Rough figures, taken from calculations and perturbed at random

## TiN (Fm-3m), P migration by the vacancy mechanism, rock-salt, on N's site, paired with a vacancy of N
approximate r²SCAN results
migration energy (Em) for three-dimensional transport: 3.57 eV

## BAs (F-43m), Y migration by the vacancy mechanism, zinc-blende, on B's site, paired with a vacancy of B, charge -3
approximate r²SCAN results
remark: In r2SCAN the search met a form with two or more host atoms on other elements' sites, 1.8 eV under the path's top
migration energy (Em) for three-dimensional transport: 3.19 eV

## zinc-blende BN, Niᵢ diffusion, 2+ charge state, unpaired electrons: 2
approximate HSE results
migration energy (Em) for three-dimensional transport: 1.57 eV

## θ-Al₂O₃, Va_O-mediated Cl_O diffusion, 3+ charge state
approximate HSE results
[0 1 0] migration barrier: 1.92 eV

## zinc-blende CdTe, Tiᵢ diffusion, 1+ charge state, unpaired electrons: 3
approximate r²SCAN results
remark: The search reached its limit of time before it had tried every likely hop, so a lower path is likelier than usual
migration energy (Em) for three-dimensional transport: 0.45 eV

## rhombohedral YOF, Ruᵢ diffusion, 1+ charge state, unpaired electrons: 1
approximate r²SCAN results
remark: The lowest form's or the saddle's largest moves, in the smaller cell and then in HSE06, add up to over 0.8 Å, so HSE06's value is less sure
barrier to migration along the (0 0 1) plane: 3.42 eV

## rutile GeO₂, Hᵢ diffusion, 1+ charge state
approximate r²SCAN results
[0 0 1] migration barrier: 0.43 eV

## bcc Mo, Va_Mo-mediated Cr_Mo diffusion
approximate r²SCAN results
migration energy (Em) for three-dimensional transport: 0.87 eV

## bixbyite Sc₂O₃, Hfᵢ diffusion, 2+ charge state, unpaired electrons: 2
approximate r²SCAN results
migration energy (Em) for three-dimensional transport: 2.42 eV

## wurtzite GaN, Taᵢ diffusion, 2+ charge state, unpaired electrons: 1
approximate r²SCAN results
barrier to migration along the (0 0 1) plane: 1.29 eV

## bulk 2H-WS₂, Taᵢ diffusion, neutral charge state, unpaired electrons: 5
approximate HSE results
remark: If the spin changes on the way, to 1 unpaired electrons, the barrier in r2SCAN could be as low as 1.19 eV; If the spin changes on the way, to 1 unpaired electrons, the barrier in HSE06 could be as low as 1.63 eV; If the spin changes on the way, to 3 unpaired electrons, the barrier in r2SCAN could be as low as 1.25 eV; If the spin changes on the way, to 3 unpaired electrons, the barrier in HSE06 could be as low as 1.65 eV
barrier to migration along the (0 0 1) plane: 2.23 eV

## rutile SnO₂, Agᵢ diffusion, 1+ charge state
approximate HSE results
[0 0 1] migration barrier: 0.1 eV

## bulk 2H-MoS₂, Mgᵢ diffusion, 2+ charge state
approximate HSE results
barrier to migration along the (0 0 1) plane: 0.8 eV

## Nb (Im-3m), Zn migration by the vacancy mechanism, bcc, on Nb's site, paired with a vacancy of Nb
approximate r²SCAN results
migration energy (Em) for three-dimensional transport: 0.67 eV

## zinc-blende ZnSe, Pᵢ diffusion, 1+ charge state
approximate r²SCAN results
migration energy (Em) for three-dimensional transport: 0.65 eV

## InGaAs2 (P-4m2), Ti migration by the interstitial mechanism, ordered zinc-blende, charge +2, unpaired electrons: 2
approximate r²SCAN results
barrier to migration along the (0 0 1) plane: 0.87 eV

## bixbyite Y₂O₃, Ruᵢ diffusion, 2+ charge state
approximate r²SCAN results
remark: At the highest saddle the closed shell isn't the lowest electronic state; If the spin changes on the way, to 2 unpaired electrons, the barrier in r2SCAN could be as low as 3.00 eV; If the spin changes on the way, to 2 unpaired electrons, the barrier in HSE06 could be as low as 3.08 eV; If the spin changes on the way, to 4 unpaired electrons, the barrier in r2SCAN in the smaller cell could be as low as 3.35 eV
migration energy (Em) for three-dimensional transport: 3.68 eV

## zinc-blende ZnS, Inᵢ diffusion, 1+ charge state
approximate r²SCAN results
migration energy (Em) for three-dimensional transport: 0.6 eV

## diamond-cubic Si, Va_Si-mediated Se_Si diffusion, 1+ charge state, unpaired electrons: 1
approximate r²SCAN results
remark: The lowest form's or the saddle's largest moves, in the smaller cell and then in HSE06, add up to over 0.8 Å, so HSE06's value is less sure
migration energy (Em) for three-dimensional transport: 1.79 eV

## wurtzite BeO, Tiᵢ diffusion, 4+ charge state
approximate HSE results
remark: In r2SCAN another form that isn't compact lies up to 0.1 eV below the one that the barrier counts from
barrier to migration along the (0 0 1) plane: 2.1 eV

## In2O3 (Ia-3), P migration by the interstitial mechanism, bixbyite, charge +5
approximate r²SCAN results
remark: r2SCAN's barrier changed by -0.57 eV from the smaller supercell to the larger, so it may not be converged in the cell's size
migration energy (Em) for three-dimensional transport: 1.83 eV

## bulk 2H-WSe₂, Siᵢ diffusion, 2+ charge state
approximate HSE results
barrier to migration along the (0 0 1) plane: 0.58 eV

## HfO2 (Pca21), Ru migration by the interstitial mechanism, polar orthorhombic, charge +1, unpaired electrons: 1
approximate HSE results
[0 0 1] migration barrier: 2.76 eV

## zinc-blende ZnTe, Va_Zn-mediated Na_Zn diffusion, 3- charge state
approximate HSE results
remark: The guest and the vacancy have formal charges of one sign, so they may repel, and be kept together only by the definition; In r2SCAN a form with the empty site further from the guest, or the host further rearranged, lies up to 0.2 eV below the lowest compact form
migration energy (Em) for three-dimensional transport: 1.35 eV